Surrogate-model predictions

With ML-estimated r2SCAN+rVV10, we obtain for a BaNb4O6(100)/ZnGa2O4(100) stack (remark: this method failed a lab check: work of separation) an ideal work of separation of 3 J/m2.
Calculations on a MoB(001)/Cu2ZnSiTe4(001) stack with ML-estimated r2SCAN+rVV10 (remark: this method failed a lab check: work of separation) yield an ideal work of separation of 1.5 J/m2.
With ML-estimated r2SCAN+rVV10, we obtain for P63cm GdInO3(10-10) on Ima2 Ba2In2O5(100) an ideal work of separation of 2.2 J/m2.
Calculations on a PdAs2(111)/Mg4Nb2O9(0001) stack with ML-estimated r2SCAN+rVV10 (remark: this method failed a lab check: work of separation) yield an ideal work of separation of 0.9 J/m2.
Calculations on an AlInP2(100) [zincblende (110)]/CaNb2O6(100) stack with ML-estimated r2SCAN+rVV10 yield an ideal work of separation of 0.6 J/m2.
With ML-estimated r2SCAN+rVV10, we obtain for a TaIr3(100)/KCuO2(010) stack (remark: this method failed a lab check: work of separation) an ideal work of separation of 0.4 J/m2.
With ML-estimated r2SCAN+rVV10, we obtain for a Nb6C5(110)/Ho(10-10) stack an ideal work of separation of 3.7 J/m2.
With ML-estimated r2SCAN+rVV10, we obtain for a β-W(110)/Sc2Te3(001) stack (remark: this method failed a lab check: work of separation) an ideal work of separation of 1.9 J/m2.
With ML-estimated r2SCAN+rVV10, we obtain for an YGa2(10-11)/InSe(0001) [P-6m2] stack (remark: this method failed a lab check: work of separation) an ideal work of separation of 0.5 J/m2.
Calculations on a K2UO4(001)/OsP2(010) stack with ML-estimated r2SCAN+rVV10 yield an ideal work of separation of 0.3 J/m2.
With ML-estimated r2SCAN+rVV10, we obtain for a Hf(10-11)/TiAlN2(110) [rock salt (100)] stack an ideal work of separation of 3.4 J/m2.
With ML-estimated r2SCAN+rVV10, we obtain for a PdTe(10-10)/K2SnCl6(110) stack (remark: this method failed a lab check: work of separation) an ideal work of separation of 0.2 J/m2.
With ML-estimated r2SCAN+rVV10, we obtain for a MoN(10-11)/VN(100) stack an ideal work of separation of 2.8 J/m2.
With ML-estimated r2SCAN+rVV10, we obtain for a Ni2Si(001)/FeAl6(001) stack an ideal work of separation of 3.6 J/m2.
With ML-estimated r2SCAN+rVV10, we obtain for the Pt3Sn(111)–diamond-structured C(110) interface (remark: this method failed its lab check) an ideal work of separation of 3.1 J/m2.
Calculations on Pm-3m YbIn(110) on Fm-3m SrS(100) with ML-estimated r2SCAN+rVV10 (remark: this method failed a lab check: work of separation) yield an ideal work of separation of 0.8 J/m2.
Calculations on a SrCl2(111)/NaH(100) stack with ML-estimated r2SCAN+rVV10 yield an ideal work of separation of 0.2 J/m2.
With ML-estimated r2SCAN+rVV10, we obtain for a Pd(111)/Ti2GaN(0001) stack an ideal work of separation of 5.8 J/m2.
Calculations on a Pd3Sn(100)/Gd2BiO2(001) stack with ML-estimated r2SCAN+rVV10 yield an ideal work of separation of 3.5 J/m2.
With ML-estimated r2SCAN+rVV10, we obtain for a CuAl(10-1)/Ti2AlC(0001) stack an ideal work of separation of 3.7 J/m2.
With ML-estimated r2SCAN+rVV10, we obtain for Pm-3m TiTc(111) on Pm-3n Nb3Pt(100) an ideal work of separation of 5.2 J/m2.
Calculations on a SrCuAs(11-20)/ZnSb(100) stack with ML-estimated r2SCAN+rVV10 yield an ideal work of separation of 1.2 J/m2.
Calculations on a CaBr2(100)/Ba2ZnN2(101) stack with ML-estimated r2SCAN+rVV10 yield an ideal work of separation of 0.3 J/m2.
Calculations on Pm-3m SmRh(110) on P-1 HfZrO4(001) [baddeleyite (001)] with ML-estimated r2SCAN+rVV10 (remark: this method failed a lab check: work of separation) yield an ideal work of separation of 2.1 J/m2.